ML estimates for known or invented materials

- amorphous Ga$_{0.2}$Si$_{0.11}$Se$_{0.69}$: ML-r²SCAN+D3 (remark: a learned potential made the glass) formation energy -0.39 eV/atom
- Nb$_{15}$Al$_2$AsPd$_{12}$ (C2/m, no. 12), (31-2) surface plane: an ML model of the study of adsorption in HSE06+D4 (starting from r²SCAN+rVV10's structures) adsorption energy of H by HSE06+D4 -1.15 eV
- zinc tungsten oxide (C2/m, no. 12), Fe$_{Zn}$ defect: ML-r²SCAN with HSE06 band edges (remark: further charges may be stable) transition level above valence band (+1/0) 3.05 eV
- Ca5Sc2Zn6Sb2 (P4/m): ML-PBEsol + spin-orbit coupling phonon-limited resistivity at 300 K 72 μΩ cm
- CoMgCsH$_6$ (P312, no. 149): ML-HSE06 hybrid DFT predicted band gap 4.10 eV
- TiAl on AlGaN2(10-10): ML-r²SCAN with HSE06 band edges (remark: this method failed a lab check) electron barrier 1.46 eV
- amorphous Ta$_{0.86}$Ga$_{0.14}$O$_{2.36}$: ML-r²SCAN+rVV10 (remark: a learned potential made the glass) density 7.18 g/cm³
- SrAg2SnSb2 (P321): ML-r²SCAN+rVV10 shear modulus 20.0 GPa
- LiInS2 (I-42d), interstitial H: an ML model of the study of a defect (r²SCAN, against HSE06's band edges) (remark: further charges may be stable) defect's formation energy in mid-gap, under the growth that favours it 1.20 eV
- a-SiO$_2$/a-HfO$_2$ (oxide layer: 75% Ba + 25% Sr): ML-r2SCAN meta-GGA (remark: a learned potential made the glass; this method failed a lab check; the HfO2 is largely crystalline) threshold shift -1.325 V
- cubic NaCl (100)/rhombohedral Fe$_2$O$_3$ (01-12): ML-r²SCAN+rVV10 with HSE06 band edges valence offset (film less substrate) -1.44 eV
- Ag$_5$YSr$_2$S$_6$ (C2/m, no. 12), (131) surface plane: ML-r2SCAN meta-GGA ionization energy 4.96 eV
- TiMg$_2$PbO$_6$ (R3, no. 146), (10-17) surface plane: ML-r2SCAN meta-GGA surface energy 1.25 J/m²
- barium metal-I, dilute-limit V incorporation: ML-r2SCAN meta-GGA heat of solution from its element 1.51 eV
- amorphous Al53B47 oxynitride with 24% N: ML-r2SCAN meta-GGA (remark: a learned potential made the glass) static dielectric constant 6.89
- Be$_2$Y$_2$SiO$_7$ (C2/c, no. 15), Al$_{Be}$ defect: ML-r²SCAN with HSE06 band edges (remark: further charges may be stable) transition level above valence band (+1/0) 6.01 eV
- CrZn$_{49}$V$_6$Mg$_6$ (C2/m, no. 12): ML-r2SCAN meta-GGA plasma frequency 2.58 eV
- Y$_4$SSe$_3$ (P6$_3$/mmc, no. 194): ML-r2SCAN meta-GGA formation energy -2.09 eV per atom
- In$_{0.5625}$Al$_{0.4375}$As$_{0.1875}$P$_{0.8125}$/AlAs heterostructure grown on GaAs(001): ML-HSE06 + spin-orbit coupling (remark: this method failed a lab check) electron barrier from the first layer into the second -0.12 eV
- gallium monosulfide (P-6m2, no. 187), F$_{S}$ defect: ML-DD-RSH-CAM (remark: further charges may be stable) transition level above valence band (0/-1) 1.67 eV
- ReB2 on 4H-SiC(000-1): ML-r2SCAN meta-GGA interface energy 2.61 J/m²
- Fe (110)–orthorhombic perovskite-type NaTaO$_3$ (120) interface: ML-r²SCAN+rVV10 (remark: this method failed a lab check) work of separation 1.42 J/m²
- La$_3$ONS$_2$ (C2/m, no. 12), Mg$_{La}$ defect: ML-HSE06 hybrid DFT (remark: further charges may be stable) transition level above valence band (0/-1) 0.65 eV
- amorphous Y$_{0.15}$Sb$_{0.07}$Se$_{0.78}$: ML-r2SCAN meta-GGA (remark: a learned potential made the glass) static dielectric constant 15.4